Estimated by a model fitted to DFT

A single Mo atom replacing Hf next to C occupying one O site in monoclinic HfO2 was studied in ML-estimated HSE06, where its binding energy (attraction positive) for C_O(-2) + Mo_Hf(0) → C_O–Mo_Hf(-2) equals 0.67 eV. F occupying one As site as a nearest neighbour of substitutional Be on the Ga site in zinc-blende GaAs (F-43m) was studied in ML-HSE06 (remark: shallow levels aren't counted), where its ε(+1/-1) above the valence band maximum equals 0.99 eV.